Properties predicted by machine learning for materials that may not exist (not calculations):

Crystal & Space group & Theory & Lowest plasmon [eV] \\
\hline
Sn2CaMg3 & C2/c, No. 15 & ML-DFT (r2SCAN) & 12.2 \\
HoFe2Ag2 & I4/mmm & ML-DFT (r2SCAN) & 10.5 \\
ZnSb & P63/mmc, No. 194 & ML-r2SCAN+rVV10 & 14.5 \\
Nb2Mn3Zn2 & P-3 & ML-DFT (r2SCAN) & 16.3 \\
Sn3CaNi4 & Pmm2, No. 25 & ML-DFT (r2SCAN) & 13.9 \\
Ir5Ga3 & Pmm2 & ML-DFT (r2SCAN) & 21.5 \\
Bi10Sc15Y5As18 & C2/m, No. 12 & ML-r2SCAN+rVV10 & 16.4 \\
Pt3CuIn8Al32 & P1, No. 1 & ML-DFT (r2SCAN) & 14.6 \\